AlGe6Te8 in R-3, (0001) surface | ML-r2SCAN+rVV10 | E_surf: 0.20 J m-2
(010) Mg8In16Si8As31P surface in #8 | ML-r²SCAN | E_surf: 0.65 J m-2
C12H10Br2O6 in P21/c, (10-4) surface | ML-r²SCAN | E_surf: 0.12 J m-2
(113) ZrAu2Zn surface in #59 | ML-r²SCAN | E_surf: 1.34 J m-2